Properties predicted by machine learning for real and hypothetical materials (not first-principles results).

We ran ML-r2SCAN+rVV10 on a-As35Sb28S26Se11 (remark: a learned potential made the glass) and found that its Young's modulus is 22 GPa. When a-S57Se28Ge15 is calculated with ML-r2SCAN+D3 (remark: a learned potential made the glass), the formation energy is -0.1 eV/atom.